compound & theory & remark & result \\
\hline
Cd$_{0.0625}$Mg$_{0.9375}$S$_{0.75}$Te$_{0.25}$/MgS$_{0.5}$Te$_{0.5}$, (001) orientation, at the in-plane lattice constant of Si$_{0.1875}$Ge$_{0.8125}$ & ML-HSE06 + SOC & this method failed a lab check & E$_c$(MgS$_{0.5}$Te$_{0.5}$) - E$_c$(Cd$_{0.0625}$Mg$_{0.9375}$S$_{0.75}$Te$_{0.25}$) 0.12 eV \\
GaSb/Al$_{0.9375}$Ga$_{0.0625}$As, (001) orientation, at the in-plane lattice constant of InAs & ML-HSE06 + SOC & this method failed a lab check & E$_c$(Al$_{0.9375}$Ga$_{0.0625}$As) - E$_c$(GaSb) -0.19 eV \\
AlSb/In0.4375Al0.5625As0.25Sb0.75 on AlAs0.375Sb0.625(001) & ML-HSE06 + SOC & this method failed a lab check & E$_c$(In$_{0.4375}$Al$_{0.5625}$As$_{0.25}$Sb$_{0.75}$) - E$_c$(AlSb) -0.05 eV \\
In0.375Ga0.625Sb/AlSb on GaP0.0625Sb0.9375(001) & ML-HSE06 + SOC & this method failed a lab check & E$_c$(AlSb) - E$_c$(In$_{0.375}$Ga$_{0.625}$Sb) 0.48 eV \\
In$_{0.375}$Ga$_{0.625}$As/In$_{0.1875}$Al$_{0.8125}$As$_{0.5625}$P$_{0.4375}$, (001) orientation, at the in-plane lattice constant of GaAs & ML-HSE06 + SOC & this method failed a lab check & E$_c$(In$_{0.1875}$Al$_{0.8125}$As$_{0.5625}$P$_{0.4375}$) - E$_c$(In$_{0.375}$Ga$_{0.625}$As) 0.41 eV \\
Zn$_{0.5625}$Cd$_{0.4375}$Se$_{0.75}$Te$_{0.25}$/GaSb, (001) orientation, at the in-plane lattice constant of In$_{0.25}$Ga$_{0.75}$As & ML-HSE06 + SOC & this method failed a lab check & E$_c$(GaSb) - E$_c$(Zn$_{0.5625}$Cd$_{0.4375}$Se$_{0.75}$Te$_{0.25}$) 0.43 eV \\
Al$_{0.4375}$Ga$_{0.5625}$As/In$_{0.1875}$Al$_{0.8125}$As$_{0.375}$Sb$_{0.625}$, (110) orientation, at the in-plane lattice constant of InP & ML-HSE06 + SOC & this method failed a lab check & E$_c$(In$_{0.1875}$Al$_{0.8125}$As$_{0.375}$Sb$_{0.625}$) - E$_c$(Al$_{0.4375}$Ga$_{0.5625}$As) 0.34 eV \\
In$_{0.75}$Ga$_{0.25}$As/AlAs$_{0.75}$Sb$_{0.25}$, (001) orientation, at the in-plane lattice constant of GaAs & ML-HSE06 + SOC & this method failed a lab check & E$_c$(AlAs$_{0.75}$Sb$_{0.25}$) - E$_c$(In$_{0.75}$Ga$_{0.25}$As) 0.62 eV \\
Si$_{0.28125}$Ge$_{0.71875}$/Si$_{0.65625}$Ge$_{0.34375}$, (001) orientation, at the in-plane lattice constant of Si & ML-HSE06 + SOC & this method failed a lab check & E$_c$(Si$_{0.65625}$Ge$_{0.34375}$) - E$_c$(Si$_{0.28125}$Ge$_{0.71875}$) -0.14 eV \\
Si$_{0.75}$Ge$_{0.25}$/Si, (110) orientation, at the in-plane lattice constant of Ge & ML-HSE06 + SOC & this method failed a lab check & E$_c$(Si) - E$_c$(Si$_{0.75}$Ge$_{0.25}$) -0.14 eV \\
In$_{0.375}$Al$_{0.625}$As/AlAs$_{0.0625}$Sb$_{0.9375}$, (001) orientation, at the in-plane lattice constant of GaSb & ML-HSE06 + SOC & this method failed a lab check & E$_c$(AlAs$_{0.0625}$Sb$_{0.9375}$) - E$_c$(In$_{0.375}$Al$_{0.625}$As) 0.67 eV \\
In$_{0.0625}$Al$_{0.9375}$As$_{0.6875}$P$_{0.3125}$/In$_{0.5625}$Al$_{0.3125}$Ga$_{0.125}$P, (001) orientation, at the in-plane lattice constant of GaAs & ML-HSE06 + SOC & this method failed a lab check & E$_c$(In$_{0.5625}$Al$_{0.3125}$Ga$_{0.125}$P) - E$_c$(In$_{0.0625}$Al$_{0.9375}$As$_{0.6875}$P$_{0.3125}$) 0.25 eV \\
GaSb/In$_{0.0625}$Ga$_{0.9375}$As$_{0.0625}$Sb$_{0.9375}$, (001) orientation, at the in-plane lattice constant of In$_{0.625}$Al$_{0.375}$As & ML-HSE06 + SOC & this method failed a lab check & E$_c$(In$_{0.0625}$Ga$_{0.9375}$As$_{0.0625}$Sb$_{0.9375}$) - E$_c$(GaSb) -0.13 eV \\
Si$_{0.53125}$Ge$_{0.46875}$/ZnS$_{0.5625}$Te$_{0.4375}$, (001) orientation, at the in-plane lattice constant of Si & ML-HSE06 + SOC & this method failed a lab check & E$_c$(ZnS$_{0.5625}$Te$_{0.4375}$) - E$_c$(Si$_{0.53125}$Ge$_{0.46875}$) 0.31 eV \\
In$_{0.25}$Al$_{0.75}$As$_{0.25}$P$_{0.75}$/In$_{0.0625}$Ga$_{0.9375}$As$_{0.4375}$P$_{0.5625}$, (001) orientation, at the in-plane lattice constant of GaAs & ML-HSE06 + SOC & this method failed a lab check & E$_c$(In$_{0.0625}$Ga$_{0.9375}$As$_{0.4375}$P$_{0.5625}$) - E$_c$(In$_{0.25}$Al$_{0.75}$As$_{0.25}$P$_{0.75}$) 0.21 eV \\
GaAs$_{0.5625}$P$_{0.4375}$/Zn$_{0.375}$Cd$_{0.625}$S, (001) orientation, at the in-plane lattice constant of InP & ML-HSE06 + SOC & this method failed a lab check & E$_c$(Zn$_{0.375}$Cd$_{0.625}$S) - E$_c$(GaAs$_{0.5625}$P$_{0.4375}$) -0.22 eV \\
In$_{0.625}$Ga$_{0.375}$As$_{0.0625}$P$_{0.9375}$/Al$_{0.625}$Ga$_{0.375}$As$_{0.5}$Sb$_{0.5}$, (110) orientation, at the in-plane lattice constant of GaAs & ML-HSE06 + SOC & this method failed a lab check & E$_c$(Al$_{0.625}$Ga$_{0.375}$As$_{0.5}$Sb$_{0.5}$) - E$_c$(In$_{0.625}$Ga$_{0.375}$As$_{0.0625}$P$_{0.9375}$) 0.04 eV \\
In$_{0.1875}$Ga$_{0.8125}$As$_{0.6875}$Sb$_{0.3125}$/Zn$_{0.3125}$Mg$_{0.6875}$Se$_{0.4375}$Te$_{0.5625}$, (001) orientation, at the in-plane lattice constant of GaSb & ML-HSE06 + SOC & this method failed a lab check & E$_c$(Zn$_{0.3125}$Mg$_{0.6875}$Se$_{0.4375}$Te$_{0.5625}$) - E$_c$(In$_{0.1875}$Ga$_{0.8125}$As$_{0.6875}$Sb$_{0.3125}$) 1.09 eV \\
In$_{0.3125}$Al$_{0.5}$Ga$_{0.1875}$As/Ge, (001) orientation, at the in-plane lattice constant of Ge & ML-HSE06 + SOC & this method failed a lab check & E$_c$(Ge) - E$_c$(In$_{0.3125}$Al$_{0.5}$Ga$_{0.1875}$As) -0.16 eV \\
Si$_{0.25}$Ge$_{0.75}$/Si$_{0.28125}$Ge$_{0.71875}$, (001) orientation, at the in-plane lattice constant of Si$_{0.5}$Ge$_{0.5}$ & ML-HSE06 + SOC & this method failed a lab check & E$_c$(Si$_{0.28125}$Ge$_{0.71875}$) - E$_c$(Si$_{0.25}$Ge$_{0.75}$) -0.01 eV \\
Hg$_{0.25}$Cd$_{0.75}$Se$_{0.0625}$Te$_{0.9375}$/Zn$_{0.3125}$Mg$_{0.6875}$Se$_{0.3125}$Te$_{0.6875}$, (110) orientation, at the in-plane lattice constant of InSb & ML-HSE06 + SOC & this method failed a lab check & E$_c$(Zn$_{0.3125}$Mg$_{0.6875}$Se$_{0.3125}$Te$_{0.6875}$) - E$_c$(Hg$_{0.25}$Cd$_{0.75}$Se$_{0.0625}$Te$_{0.9375}$) 0.67 eV \\
Al$_{0.25}$Ga$_{0.75}$As$_{0.375}$P$_{0.625}$/AlAs, (001) orientation, at the in-plane lattice constant of GaAs & ML-HSE06 + SOC & this method failed a lab check & E$_c$(AlAs) - E$_c$(Al$_{0.25}$Ga$_{0.75}$As$_{0.375}$P$_{0.625}$) -0.06 eV \\
Al$_{0.375}$Ga$_{0.625}$P$_{0.8125}$Sb$_{0.1875}$/Al$_{0.9375}$Ga$_{0.0625}$As$_{0.8125}$Sb$_{0.1875}$, (110) orientation, at the in-plane lattice constant of Ge & ML-HSE06 + SOC & this method failed a lab check & E$_c$(Al$_{0.9375}$Ga$_{0.0625}$As$_{0.8125}$Sb$_{0.1875}$) - E$_c$(Al$_{0.375}$Ga$_{0.625}$P$_{0.8125}$Sb$_{0.1875}$) -0.20 eV \\
In$_{0.625}$Ga$_{0.375}$As$_{0.9375}$P$_{0.0625}$/Hg$_{0.5}$Cd$_{0.5}$S, (001) orientation, at the in-plane lattice constant of GaSb & ML-HSE06 + SOC & this method failed a lab check & E$_c$(Hg$_{0.5}$Cd$_{0.5}$S) - E$_c$(In$_{0.625}$Ga$_{0.375}$As$_{0.9375}$P$_{0.0625}$) -0.11 eV \\